Source of all values: a machine-learned model estimating the named method's output, not calculations or measurements. Some random noise has been added.

If surrogate DFT (r2SCAN) is used for an interface between Cr3Si (A15) and SiGe(110) containing an extra vanadium atom between lattice sites (remark: an idealized interface), the resulting segregation energy per atom (most stable interface position minus a position inside the semiconductor) is -3.0 eV.
Using surrogate DFT (r2SCAN), we find that the segregation energy (energy change on moving the dopant from inside the semiconductor to its most stable interface site) for aluminum on a host lattice site placed at the YIr-on-Si(001) interface (remark: an idealized interface) is about -1.5 eV.
The entry for a single hafnium interstitial at the boundary between Ge(001) and a film of Hf5Si3 (remark: an idealized interface) records the surrogate DFT (r2SCAN) interface segregation energy as about -3.48 eV.
For a system consisting of Zr6FeAl2 on Si(001) with the magnesium-on-Si substitution at the interface (remark: an idealized interface), the surrogate DFT (r2SCAN) segregation energy is about -2.3 eV.
Based on surrogate DFT (r2SCAN), the segregation energy per dopant atom for one carbon atom in an interstitial position at the Sr (fcc)/Ge(001) interface (remark: an idealized interface) is estimated at -3.4 eV.
Applied to an interstitial tungsten atom placed at the BaGe-on-Si(001) interface (remark: an idealized interface), surrogate DFT (r2SCAN) gives the interfacial dopant segregation energy as -0.81 eV.
When one iron atom in an interstitial position where Ca5Ge3 meets Si(110) (remark: an idealized interface) is treated with surrogate DFT (r2SCAN), the energy of segregation (dopant at the optimal interface site minus dopant in the semiconductor) is about -1.87 eV.
In the surrogate DFT (r2SCAN) description of tin substituting for Si at the interface between MnSi and SiGe(001) (remark: an idealized interface), the interface segregation energy (lowest-energy interface site minus semiconductor bulk site) is -0.38 eV.
As for boron at a site normally held by Si sitting between the Mo film and the SiGe(001) surface (remark: an idealized interface), the dopant segregation energy (best interface site relative to the semiconductor interior, negative if the interface is preferred) with surrogate DFT (r2SCAN) comes out at about -1.48 eV.
Surrogate DFT (r2SCAN) | a single sodium interstitial at the interface of CaSi on Ge(110) (remark: an idealized interface) | segregation energy | -0.5 eV
